Crystal, Space group, System, Functional, Remark, Result
LiAlO2, I-42d, (102) surface, ML-DFT-r2SCAN, -, ionization potential 5.84 eV
tetragonal RbCo2As2, I4/mmm, -, ML-DFT-r2SCAN, -, formation energy per atom -0.36 eV atom⁻¹
bilayer NbNiTe5, -, -, ML-r2SCAN+rVV10, this method failed a lab check, work of adhesion (Wad) 0.351 J m-2
Zn6Sn2Mo5N7, I4/mmm, -, ML-DFT-r2SCAN, -, bulk elastic modulus 161 GPa
InB2P3, Cc, P vacancy, ML-r2SCAN with HSE06 band edges, further charges may be stable, (0/−1) level relative to the valence band maximum 0.98 eV
Rb4IClF2, P1, -, ML-r2SCAN+rVV10, -, hole eff. mass 4.7 m₀
LaSi2 contact to ZnO(000-1), -, -, ML-DFT-r2SCAN, -, interfacial energy γ -4.02 J m-2
tetragonal MgCdPo2 (001) surface, P-421m, -, ML-r2SCAN+rVV10, -, surface energy 0.31 J m-2
monoclinic AuZn(HSeO3)2Cl, P2/c, -, ML-DFT-r2SCAN, -, total (electronic + ionic) dielectric constant 6.45
non-crystalline Hf-W-Ta-Si-O (cation ratio Hf:W:Ta:Si = 38:34:19:9), -, -, ML-r2SCAN+rVV10, a learned potential made the glass, ρ 6.64 g/cm3
BiIn2Se4, P4/nnc, -, ML-r2SCAN+rVV10, -, electron effective mass 0.52 m₀
Ta5Si3 contact to c-BN(110), -, -, ML-DFT-r2SCAN, -, interfacial energy γ 4.06 J m-2